Estimates, from a fitted model

For each compound: ML-estimated rigidity modulus [GPa]; ML-estimated highest Γ-point phonon frequency [cm⁻¹]
Ga1.96Sc0.04Te3 (Imm2, No. 44): 16.0 259
Ba0.8Co6.1936Ru0.1264Ge0.88: 48.3 301
MnBiF7: 20.1 638
RbPF6: 7.1 849
Si0.94B0.06: 61 663
Ta3NO6: 89 1007
Ti2NbS: 83 418
Ag2SnCl6: 7.3 313